| formula | symmetry | method | single-crystal elastic constant C44 [GPa] |
|---|---|---|---|
| TaCr4Fe3SnO15 | P42nm | ML-r2SCAN+U | 102.0 |
| ZnReO3F3 | P-1 | ML-DFT-r2SCAN | 25.1 |
| RuPd2Al3 | P4/mmm, no. 123 | ML-DFT-r2SCAN | 102.1 |
| Cu2HgInSe4 | I-42m, no. 121 | ML-DFT-r2SCAN | 22.9 |
| CaCo2SbN | Cmcm, no. 63 | ML-DFT-r2SCAN | 45.6 |
| NaMgN | P21/c | ML-r2SCAN+rVV10 | 43.6 |
| CrZr4S8 | C2/m, no. 12 | ML-DFT-r2SCAN | 38.0 |
| InCu6Ir6Pt3Rh4 | Pmmm, no. 47 | ML-DFT-r2SCAN | 137.1 |